A fitted model's guesses for real and hypothetical materials (not simulated directly):

Compound, Space group, Method, SOC-induced spin-splitting parameter α (conduction band) [eV Å]
RbTaSBr4, C2, ML-r2SCAN with spin–orbit coupling, 0.1286
C11H9ClN2, P-1, ML-r2SCAN with spin–orbit coupling, 0.0000
barium gallium antimonide (Ba3Ga2Sb4), C2/c, ML-r2SCAN with spin–orbit coupling, 0.0000
rubidium holmium telluride (RbHoTe4), P4/nbm, ML-r2SCAN with spin–orbit coupling, 0.0000
silver aluminum zirconium sulfide (AgAlZrS4), Imma, ML-r2SCAN with spin–orbit coupling, 0.0000
C18H16N2O2Ta2, P2/m, ML-r2SCAN with spin–orbit coupling, 0.0000
potassium rubidium lead fluoride (KRbPb2F6), Amm2, ML-r2SCAN with spin–orbit coupling, 1.1883
Sr7SiB20H4O40, P1, ML-r2SCAN with spin–orbit coupling, 0.0312
Ba4Al2O7, P-3m1, ML-r2SCAN with spin–orbit coupling, 0.0000
AcAg(SO4)2, P-3m1, ML-r2SCAN with spin–orbit coupling, 0.0000
C13H10BrCl3O2, P-1, ML-r2SCAN with spin–orbit coupling, 0.0000
RbLiThSe3, Cmcm, ML-r2SCAN with spin–orbit coupling, 0.0000
In2TeO6 (indium tellurate), P4_2/mnm, ML-r2SCAN with spin–orbit coupling, 0.0000
potassium yttrium iodide (KYI4), Pnnm, ML-r2SCAN with spin–orbit coupling, 0.0000
Ba2ScCu2O5, C2/m, ML-r2SCAN with spin–orbit coupling, 0.0000
C2H6POLaSBr2, P-1, ML-r2SCAN with spin–orbit coupling, 0.0000
Lu2Mg12Ti4Se2O21, P-1, ML-r2SCAN with spin–orbit coupling, 0.0000
Ba4O3Se, Pmmm, ML-r2SCAN with spin–orbit coupling, 0.0000
I16H16La2Cl, P-1, ML-r2SCAN with spin–orbit coupling, 0.0000
N20H20Te6, Cmm2, ML-r2SCAN with spin–orbit coupling, 0.1818
mercury indium telluride (HgIn2Te4), I-4, ML-r2SCAN with spin–orbit coupling, 0.1930
BeVInHgO6, C2/m, ML-r2SCAN with spin–orbit coupling, 0.0000
TlPF4, Pbam, ML-r2SCAN with spin–orbit coupling, 0.0000
Fr4TlSbCl12, I4_1/amd, ML-r2SCAN with spin–orbit coupling, 0.0000